{"compound": "Hf₁₅.₄W₁₂.₁Ba₂.₇O₆₉.₈ glass", "method": "ML-r2SCAN+rVV10", "remark": "a learned potential made the glass", "density [g/cm³]": 7.13}